Rough figures, taken from calculations and perturbed at random

| formula | space group | case | method | remark | result |
|---|---|---|---|---|---|
| diamond cubic Si | Fd-3m | nearest-neighbour pair of C at an interstitial site and Al occupying one Si site | approximate HSE06 | Al_Si–C_i can rearrange into a lower defect | reaction energy gain for Al_Si(-1) + C_i(+1) → Al_Si–C_i(0) 1.15 eV |
| 4H-SiC | - | Si_C substitutional defect and one Sc atom in place of a host Si atom side by side | approximate HSE06 | Sc_Si–Si_C(+4) may not be converged | association energy for Sc_Si(0) + Si_C(+1) + 3 h⁺ → Sc_Si–Si_C(+4) 3.17 eV |
| polar orthorhombic HfO2 | - | C on the O sublattice directly beside Sr occupying one Hf site | approximate HSE06 | - | binding energy (positive if they attract) (C_O(-2) + Sr_Hf(-2) → C_O–Sr_Hf(-4)) -1.98 eV |
| alpha-quartz SiO2 | P3221 | complex of an Al atom occupying a Si site and a K atom at an interstitial site | approximate HSE06 | - | binding energy (positive if they attract) (Al_Si(-1) + K_i(+1) → Al_Si–K_i(0)) 1.43 eV |